| Formula | Symmetry | Theory | Bulk modulus K [GPa] |
|---|---|---|---|
| H6C13S4O8 | Pmc21 | ML-r²SCAN+rVV10 | 14.6 |